Formula & Space group & Case & Functional & Result \\
\hline
BaIn$_2$ & P6/mmm & In–Ba antisite pair, charge: 0 & ML-r²SCAN & total energy change on exchanging the positions of two nearby atoms 3.2 eV \\
PtSnTe & Pbca & - & ML-r²SCAN+rVV10 & average electron effective mass 0.3 m₀ \\